Rough figures, taken from calculations and perturbed at random.

System: Ir3Ru on amorphous SiO2 (remark: a learned potential made the glass); functional: approximate DFT-r2SCAN; work of separation W$_{sep}$ without relaxation: about 1.2 J m-2.
If you need the ideal work of separation (unrelaxed) for the Co(0001)/1L-PtS$_2$ junction, approximate r2SCAN+rVV10 gives about 1.6 J m-2.
Approximate DFT-r2SCAN work of separation W$_{sep}$ without relaxation for a film of crystalline MoZrC$_2$ on amorphous HfSiO$_4$ (remark: a learned potential made the glass): about 1.29 J m-2.
Approximate DFT-r2SCAN | MnZr on amorphous ZrO2 (remark: a learned potential made the glass) | work of separation W$_{sep}$ without relaxation | 3.81 J m-2
Note on the Sc(0001)/1L-Bi$_2$Se$_3$ junction (remark: the sheet didn't stay whole): ideal work of separation (unrelaxed) with approximate r2SCAN+rVV10 is about 5.5 J m-2.
The approximate DFT-r2SCAN result for the work of separation W$_{sep}$ without relaxation of a film of GaW on amorphous ZrO$_2$ (remark: a learned potential made the glass) is about 0.59 J m-2.
Entry for the ZrTe$_2$/1L-MoTe$_2$ junction: approximate r2SCAN+rVV10 ideal work of separation (unrelaxed) = about 0.27 J m-2.
Question: For monolayer MoSSe (S side down) on Ni(100), what is the ideal work of separation (unrelaxed) in approximate r2SCAN+rVV10? Answer: 1.9 J m-2.
Within the approximate DFT-r2SCAN approximation, the work of separation W$_{sep}$ without relaxation for a film of Zr$_3$Mg on amorphous ZrO$_2$ (remark: a learned potential made the glass) takes the value about 3.40 J m-2.
The work of separation W$_{sep}$ without relaxation obtained with approximate DFT-r2SCAN for a film of crystalline Ir$_3$Mo on amorphous HfO$_2$, with 4.5 interfacial O atoms per nm² (remark: a learned potential made the glass) is about 2.2 J m-2.
Result for monolayer WSSe (S side down) on NiTe2, approximate r2SCAN+rVV10 level, ideal work of separation (unrelaxed): 0.3 J m-2.
We report the approximate DFT-r2SCAN work of separation W$_{sep}$ without relaxation for crystalline Al3W on amorphous HfO2 with 4.5 O/nm² between them (remark: a learned potential made the glass) as about 2.52 J m-2.
The ideal work of separation (unrelaxed) obtained with approximate r2SCAN+rVV10 for the Pb(110)/1L-α-In$_2$Se$_3$ (tetrahedral In down) junction is about 0.27 J m-2.
The value we adopt for the approximate r2SCAN+rVV10 ideal work of separation (unrelaxed) of the Zr(10$\bar{1}$0)/1L-WSi$_2$N$_4$ junction (remark: the sheet didn't stay whole) is 1.0 J m-2.
Q: What is the approximate DFT-r2SCAN work of separation W$_{sep}$ without relaxation for a film of crystalline W$_3$YN$_4$ on amorphous ZrO$_2$, with 7 interfacial O atoms per nm² (remark: a learned potential made the glass)? A: 4.3 J m-2.
Approximate r2SCAN+rVV10 | the Sn(101)/1L-WSSe (Se side down) junction | ideal work of separation (unrelaxed) | 0.5 J m-2
According to approximate r2SCAN+rVV10, the ideal work of separation (unrelaxed) for the AuIn$_2$(111)/1L-PdSe$_2$ junction (remark: the sheet didn't stay whole) equals 0.09 J m-2.
